# Predictions of a model fitted to DFT for materials that may not exist (not calculations)

crystal & symmetry & method & ω$_{max}$ [cm^-1] \\
\hline
Cs$_3$InO$_3$ & C2/m & ML-r²SCAN & 575 \\
LaMn$_2$H$_7$ & P4$_1$2$_1$2 & ML-r²SCAN & 1699 \\